Ba2CdSe3 (Pnma); ML-r2SCAN+rVV10; mh*: 1.14 m0
magnesium technetium oxide MgTc2O8 (P-3m1, no. 164); ML-r2SCAN+rVV10; mh*: 4.1 m0
calcium gallium oxide Ca5Ga6O14 (Cmc2_1, no. 36); ML-r²SCAN; mh*: 11.4 m0
NaErGeO4 (Pnma, no. 62); ML-r²SCAN; mh*: 3.6 m0
Sr2MgTaO5F (Cm, no. 8); ML-r²SCAN; mh*: 2.06 m0
Y2Si2Hg3Br4Cl (P-1, no. 2); ML-r2SCAN+rVV10; mh*: 0.63 m0
Ca2GeSe2S2 (Ama2, no. 40); ML-r2SCAN+rVV10; mh*: 1.04 m0
Se12H14INO2 (P2_1, no. 4); ML-r2SCAN+rVV10; mh*: 5.0 m0
CoTiTeO6 (P-31c, no. 163); ML-r2SCAN+U; mh*: 6.0 m0
thallium silver fluoride Tl2AgF8 (Cc, no. 9); ML-r²SCAN; mh*: 7.7 m0
magnesium aluminum vanadium oxide MgAl2VO6 (P1, no. 1); ML-r2SCAN+U; mh*: 10.2 m0
C12H10N2O7S2Zn2 (P-1, no. 2); ML-r2SCAN+rVV10; mh*: 9.0 m0
calcium zinc selenide Ca2ZnSe3 (Cc, no. 9); ML-r2SCAN+rVV10, averaged at 300 K; avg. mh*: 1.57 m0
calcium zinc oxide CaZn3O4 (Pmn2_1, no. 31); ML-r²SCAN; mh*: 2.90 m0
gallium actinium neptunium oxide GaAc2NpO8 (P2/m, no. 10); ML-r²SCAN; mh*: 2.14 m0
Gd(IO3)3·2H2O (P-1, no. 2); ML-r2SCAN+rVV10; mh*: 6.3 m0
sodium lanthanum plutonium selenide Na2LaPuSe4 (P6_3, no. 173); ML-r2SCAN+rVV10; mh*: 2.81 m0
C15H8FNPd2 (P-1, no. 2); ML-r2SCAN+rVV10; mh*: 6.0 m0
rubidium potassium hydride Rb2KH3 (Cmcm, no. 63); ML-r2SCAN+rVV10; mh*: 2.22 m0
Li4ZnP2 (Cc); ML-r2SCAN+rVV10; mh*: 0.58 m0
Ga2Se5 (P21212); ML-r²SCAN; mh*: 1.58 m0
barium titanium chloride BaTiCl6 (R-3m, no. 166); ML-r²SCAN; mh*: 1.46 m0
ScIF2 (C2/m, no. 12); ML-r2SCAN+rVV10; mh*: 1.03 m0
neodymium cobalt oxide NdCoO3 (R-3c, no. 167); ML-r2SCAN, without spin-orbit coupling, averaged at 300 K, over all directions; avg. mh*: 3.06 m0
AlH2PbO2F3 (P-1, no. 2); ML-r2SCAN+rVV10; mh*: 3.20 m0
BaAl2Si2O8 (P2_1/c, no. 14); ML-r²SCAN; mh*: 16.2 m0
potassium francium vanadium chloride K2FrVCl6 (Fm-3m, no. 225); ML-r2SCAN+U+rVV10; mh*: 10.0 m0
Cu3Ta7O19 (P63/mcm); ML-r2SCAN+U; mh*: 5.3 m0
CoGa5(BO3)6 (P-1); ML-r²SCAN; mh*: 5.1 m0
W3MoTe6Se2 (P-1, no. 2); ML-r2SCAN+rVV10; mh*: 0.89 m0
cesium lithium yttrium chloride Cs2LiYCl6 (Fm-3m, no. 225); ML-r2SCAN+rVV10; mh*: 2.02 m0
Rb3PuSb3S8 (R-3m, no. 166); ML-r2SCAN+rVV10; mh*: 1.26 m0